Calculated results with some random noise added

| Formula | Space group | System | Method | Remark | Result |
|---|---|---|---|---|---|
| monoclinic HfO2 | P21/c | Lu on Hf's site next to interstitial Cu | approximate DFT-HSE06 | - | binding energy (positive if they attract) (Lu_Hf(-1) + Cu_i(+2) → Lu_Hf–Cu_i(+1)) 0.31 eV |
| alpha-quartz SiO2 | - | arsenic-carbon pair (As_Si–C_O) | approximate DFT-HSE06 | As_Si–C_O can rearrange into a lower defect | binding energy (positive if they attract) (Fermi level at mid-gap) 2.79 eV |